Calculated results with some random noise added

Ge on Si's site next to interstitial H in 4H-SiC (space group P63mc) was studied in approximate HSE06, where its binding energy Eb (positive = bound) for Fermi level in the middle of the gap equals 0.26 eV. P on Si's site next to interstitial H in zinc-blende SiGe (space group F-43m) (an ordered alloy) was studied in approximate HSE06 (remark: P_Si–H_i(+2) can rearrange into a lower defect), where its (2+/0) CTL above the VBM equals 0.2 eV. Within approximate HSE06, the N_O–W_In complex in bixbyite indium oxide (remark: the host may rearrange around N_O–W_In(+5); N_O–W_In(+5) may not be converged; N_O(+5) may not be converged) is found to have a binding energy Eb (positive = bound) for Fermi level at the host's own trapped hole's level of -3.69 eV. The La–vacancy pair moving on the Hf sublattice in polar orthorhombic hafnium oxide (charge state -5) was studied in approximate r²SCAN (remark: The r2SCAN search in 96 sites also met a path whose top is at only about 2.7 eV), where its migration energy for two-dimensional diffusion in the (0 1 0) plane equals 3.3 eV. Within approximate HSE06, the F_O–Hf_Al complex in theta-alumina is found to have a (−/2−) CTL above the VBM of 6.09 eV. The S_O–Sn_Ga complex in monoclinic gallium oxide was studied in approximate HSE06, where its (3+/+) CTL above the VBM equals 0.68 eV. Within approximate HSE06, As on Si's site next to interstitial N in diamond cubic Si (space group Fd-3m) is found to have a binding energy Eb (positive = bound) for Fermi level in the middle of the gap of 0.72 eV. The F_O–N_O complex in magnesium oxide was studied in approximate HSE06, where its (+/0) CTL above the VBM equals 1.89 eV. The O_P–Zn_In complex in indium phosphide was studied in approximate HSE06, where its binding energy Eb (positive = bound) for neutral defects equals 1.88 eV. Within approximate HSE06, the Sb_Ge–Vac_Ge complex in tetragonal germanium dioxide (remark: the host may rearrange around Sb_Ge–v_Ge(0)) is found to have a (0/2−) CTL above the VBM of 1.54 eV. Interstitial In (In_i) diffusion in gallium nitride (charge state +3) was studied in approximate r²SCAN (remark: In r2SCAN a form with the displaced host atom further from the guest, or the host further rearranged, lies up to 0.3 eV below the lowest compact form), where its migration energy for two-dimensional diffusion in the (0 0 1) plane equals 1.34 eV. Within approximate HSE06, Si on Zr's site next to interstitial F in monoclinic ZrO2 (space group P21/c) (remark: Si_Zr–F_i can rearrange into a lower defect; F_i can rearrange into a lower defect) is found to have a binding energy Eb (positive = bound) for (Si_Zr-F_i)^- from Si_Zr^0 + F_i^- of 0.6 eV. Interstitial H (H_i) diffusion in gold was studied in approximate r²SCAN, where its 3D migration barrier equals 0.3 eV. Within approximate HSE06, the C_O–Sr_Hf complex in HZO (space group Pc) (an ordered alloy) (remark: the host may rearrange around C_O–Sr_Hf(+2); the host may rearrange around C_O(+4)) is found to have a binding energy Eb (positive = bound) for (C_O-Sr_Hf)^2+ from C_O^4+ + Sr_Hf^2- of 1.36 eV. S on O's site next to a vacancy of Si in α-quartz SiO2 (space group P3221) was studied in approximate HSE06 (remark: S_O(+2) may not be converged; the host may rearrange around S_O(+2)), where its binding energy Eb (positive = bound) for (S_O-Vac_Si)^2+ from S_O^2+ + Vac_Si^0 equals 13.06 eV. Within approximate HSE06, the Se_S–Vac_Mo complex in 2H-molybdenum disulfide (space group P63/mmc) is found to have a binding energy Eb (positive = bound) for neutral defects of -0.02 eV. Within approximate HSE06, a vacancy of O next to interstitial H in wurtzite ZnO (space group P63mc) is found to have a binding energy Eb (positive = bound) for (Vac_O-H_i)^3+ from Vac_O^2+ + H_i^+ of -0.71 eV. The C_Si–O_N complex in β-silicon nitride (space group P63/m) was studied in approximate HSE06, where its (+/0) CTL above the VBM equals 3.02 eV. Within approximate HSE06, the C_As–Si_Ga complex in gallium arsenide is found to have a binding energy Eb (positive = bound) for Fermi level at the conduction band minimum of 0.79 eV. Interstitial Al (Al_i) diffusion in anatase titanium dioxide (charge state +3) was studied in approximate r²SCAN, where its 3D migration barrier equals 0.84 eV. The Vac_B–Vac_N complex in c-boron nitride was studied in approximate HSE06, where its (2+/+) CTL above the VBM equals 0.87 eV. Within approximate HSE06, the O_Se–P_Se complex in 2H-tungsten diselenide (remark: at or just beyond a band edge in HSE06) is found to have a (+/0) CTL above the VBM of 0.3 eV. Ge on Y's site next to interstitial O in cubic Y2O3 (space group Ia-3) was studied in approximate HSE06, where its binding energy Eb (positive = bound) for (Ge_Y-O_i)^2+ from Ge_Y^+ + O_i^+ equals 0.07 eV. Within approximate r²SCAN, interstitial Cr (Cr_i) diffusion in bulk 2H-tungsten disulfide (charge state +1, unpaired electrons: 5) is found to have a migration energy for two-dimensional diffusion in the (0 0 1) plane of 0.6 eV. The B_Al–Vac_Al complex in aluminum nitride was studied in approximate HSE06 (remark: B_Al–v_Al can rearrange into a lower defect; v_Al can rearrange into a lower defect), where its binding energy Eb (positive = bound) for (B_Al-Vac_Al)^- from B_Al^0 + Vac_Al^- equals 0.39 eV. Within approximate r²SCAN, interstitial He (He_i) diffusion in gallium phosphide (charge state 0) is found to have a 3D migration barrier of 1.07 eV. Within approximate r²SCAN, interstitial Ti (Ti_i) diffusion in fluorite-type calcium fluoride (charge state +2, unpaired electrons: 2) is found to have a 3D migration barrier of 3.27 eV. Within approximate HSE06, the F_O–Hf_La complex in hexagonal lanthanum oxide is found to have a (−/2−) CTL above the VBM of 4.91 eV. The W_In–Vac_Zn complex in IGZO (space group P2/m) (an ordered alloy) was studied in approximate HSE06, where its (2+/+) CTL above the VBM equals 0.06 eV. The Li_Zn–N_Se complex in zinc selenide was studied in approximate HSE06, where its (−/2−) CTL above the VBM equals 1.31 eV. Within approximate HSE06, the Mg_Cu–Na_Cu complex in cuprite (cuprous oxide) (remark: the host may rearrange around Mg_Cu–Na_Cu(-1)) is found to have a (+/−) CTL above the VBM of 1.56 eV. The Hf_Al–Mg_Al complex in rhombohedral lanthanum aluminate (space group R-3c) was studied in approximate HSE06, where its binding energy Eb (positive = bound) for (Hf_Al-Mg_Al)^2+ from Hf_Al^+ + Mg_Al^+ equals -0.06 eV.